At the ML-r²SCAN level, Li3Sr3Zn (Imm2) shows an E_form (SOC) of -0.08 eV/atom.